According to an ML model of the study of a defect (r²SCAN, against HSE06's band edges), a Hᵢ center in barium radium gallium oxide BaRaGa₃O₇ in Fdd2, orthorhombic (remark: further charges may be stable) has an energy of formation of the defect with the Fermi energy at the gap centre, in the growth limit that favours it of 0.1 eV.